Machine-learning estimates, not calculations

| Compound | Symmetry | System | Method | Migration barrier [eV] |
|---|---|---|---|---|
| SiC | P63mc | Mn migration by the interstitial mechanism, 4H, charge +2 | ML-predicted r2SCAN meta-GGA | 2.94 |
| germanium(IV) oxide | P4_2/mnm | Ga_i diffusion, rutile, q = +3 | ML-r2SCAN meta-GGA | 0.31 |
| boron monoarsenide | F-43m | Nb_i diffusion, zinc-blende, q = 0 | estimated HSE06 hybrid DFT | 2.73 |